Estimates, from a fitted model

Table. ML-estimated static dielectric constant.
copper(I) fluoride, 7.8
Eu2 Li2 Mo2 O11 Si1, 12.7
Ag1 B1 C1, 12.0
SmTiNbO6, 33.5
Ga3 Nd1 O7 Sr1, 12.2
Ba2ZnGe0.4Hf1.6O7 (P-421m, no. 113), 17.4
Ga2 O5 Si1, 8.6
Ho1 K1 O7 Si2 Sn1, 11.6
O6 Sb1 Sm1 Sr2, 16.9
HoI18Nb3, 8.1
Mg1 S6 Ta2, 34.8
Ba4 La1 Lu4 O14 Ta1, 25.1
CaHfTe3 (Pnma), 27.5
Gd2MnCdO6, 20.0
La0.83Dy1.17S3, 18.9
Dy1 S1 Te6 W1, 19.2
Ir1 O6 Sn1 Zr1, 17.1
Cs2.8K0.2Sb, 12.2
La2 S9 Si1 Ti2, 20.6
K1 La2 Nb1 Se6, 20.6
O9 P2 Sr4, 10.6
Mn0.931Co0.049Fe2.01O4, 17.0
F3 K1 Pd1, 8.0
Mg1 Na1 O4 V1 (R-3, no. 148), 7.8
Co2 K6 O8 Pb1, 8.8
Ba2LuNb0.98Ta0.02Ce0.018O6.036, 38.3
Nd1 O6 Si1 Ta1, 24.8
LiInSiS4 (I-4), 8.3
Ca2PtSn2O8 (C2/m), 10.7
Cu2 S4 Tl1 Y1, 13.4
N1 O2 Pr1 Ti1, 136
Ca4 Er1 Tb3 Te10, 15.3